Rough figures, taken from calculations and perturbed at random

monoclinic HfO2 (P21/c), Mg on Hf's site next to S on O's site
functional: approximate HSE
(2+/0) thermodynamic transition level above the valence band edge: 2.49 eV